Estimated by a model fitted to DFT

tetragonal Sn (101)/monoclinic As<sub>2</sub>Te<sub>3</sub> (201) by ML-r2SCAN+rVV10 (remark: this method failed a lab check: work of separation) → interfacial work of separation 0.42 J/m2
Im-3m Li(110) on R-3m LaCuO2(11-20) by ML-r2SCAN+rVV10 (remark: this method failed a lab check: work of separation) → interfacial work of separation 0.99 J/m2
orthorhombic PtGe<sub>2</sub> (110)/hexagonal LaGa<sub>2</sub> (10-12) by ML-r2SCAN+rVV10 → interfacial work of separation 2.35 J/m2
Mg (0001) on top of Nb<sub>2</sub>O<sub>5</sub> (110) by ML-r2SCAN+rVV10 (remark: this method failed a lab check: a work of adhesion's change between two substrates) → interfacial work of separation 1.48 J/m2